Within ML-HSE06 + SOC, GaAs/In0.375Ga0.625P0.9375Sb0.0625 on InP(001) (remark: this method failed a lab check) is found to have a conduction band step from GaAs to In0.375Ga0.625P0.9375Sb0.0625 of 0.3 eV.

the (110) Cu3Au-type PaIr3 surface was studied in ML-r2SCAN, where its workfunction equals 4.1 eV.

the (100) USb2O6 surface (P-1, #2) (from the bulk band edges) was studied in ML-HSE06, where its ionization potential (IP) equals 6.3 eV.

Within ML-r2SCAN, a film of LaV on amorphous Al2O3, with 7 interfacial O atoms per nm² (remark: a learned potential made the glass) is found to have a work of separation with slabs frozen at the interface geometry of 2.5 J/m2.